{"compound": "BiRhS", "space_group": "No. 198", "system": "O-on-S substitution (O_S)", "method": "ML-r2SCAN with HSE06 band edges", "remark": "further charges may be stable", "ε(+/0) − Ev [eV]": 0.04}
{"compound": "ordered In0.5Al0.5Sb", "space_group": "No. 115", "system": "Sb antisite on the In site (Sb_In)", "method": "ML-DD-RSH-CAM", "remark": "further charges may be stable", "ε(+/0) − Ev [eV]": 0.79}
{"compound": "CuPtO2", "space_group": "P2/m", "system": "C on O's site", "method": "ML-r2SCAN with HSE06 band edges", "remark": "further charges may be stable", "ε(+/0) − Ev [eV]": 0.50}
{"compound": "Mg2P2O7", "space_group": "No. 12", "system": "Cr-on-Mg substitution (Cr_Mg)", "method": "ML-r2SCAN with HSE06 band edges", "remark": "further charges may be stable", "ε(+/0) − Ev [eV]": 3.32}
{"compound": "ZnP2", "space_group": "No. 14", "system": "N-on-P substitution (N_P)", "method": "ML-hybrid DFT (HSE06)", "remark": "further charges may be stable", "ε(+/0) − Ev [eV]": 0.01}
{"compound": "SrLa2Sc2O7", "space_group": "No. 139", "system": "vacant O site (Va_O)", "method": "ML-hybrid DFT (HSE06)", "remark": "further charges may be stable", "ε(+/0) − Ev [eV]": 4.23}
{"compound": "SrCa2Se3", "space_group": "No. 164", "system": "Sc-on-Ca substitution (Sc_Ca)", "method": "ML-r2SCAN+rVV10 with HSE06 band edges", "remark": "further charges may be stable", "ε(+/0) − Ev [eV]": 2.65}
{"compound": "AgInO2", "space_group": "R-3m", "system": "Cr on In's site", "method": "ML-hybrid DFT (HSE06)", "remark": "further charges may be stable", "ε(+/0) − Ev [eV]": 0.23}
{"compound": "BaSiO3", "space_group": "No. 221", "system": "Ba self-interstitial (Ba_i)", "method": "ML-r2SCAN with HSE06 band edges", "remark": "further charges may be stable", "ε(+/0) − Ev [eV]": 3.35}
{"compound": "LaAsSe3", "space_group": "No. 33", "system": "Se self-interstitial (Se_i)", "method": "ML-r2SCAN with HSE06 band edges", "remark": "further charges may be stable", "ε(+/0) − Ev [eV]": 0.26}
{"compound": "Li3Zn2SbO6", "space_group": "No. 12", "system": "F-on-O substitution (F_O)", "method": "ML-hybrid DFT (HSE06)", "remark": "further charges may be stable", "ε(+/0) − Ev [eV]": 4.04}
{"compound": "FePS4", "space_group": "No. 2", "system": "Fe antisite on the S site (Fe_S)", "method": "ML-r2SCAN+rVV10 with HSE06 band edges", "remark": "further charges may be stable", "ε(+/0) − Ev [eV]": 1.05}
{"compound": "ordered ZnSe0.8S0.2", "space_group": "No. 71", "system": "vacant Se site (Va_Se)", "method": "ML-DD-RSH-CAM", "remark": "further charges may be stable", "ε(+/0) − Ev [eV]": 1.51}
{"compound": "ZnSiAsP", "space_group": "No. 9", "system": "Nd-on-Zn substitution (Nd_Zn)", "method": "ML-hybrid DFT (HSE06)", "remark": "further charges may be stable; 4f levels left out", "ε(+/0) − Ev [eV]": 1.68}
{"compound": "alumotantite (AlTaO4)", "system": "W-on-Ta substitution (W_Ta)", "method": "ML-hybrid DFT (HSE06)", "remark": "further charges may be stable", "ε(+/0) − Ev [eV]": 3.46}
{"compound": "C13H15N5O2S", "space_group": "P-1", "system": "interstitial H", "method": "ML-hybrid DFT (HSE06)", "remark": "further charges may be stable", "ε(+/0) − Ev [eV]": 1.79}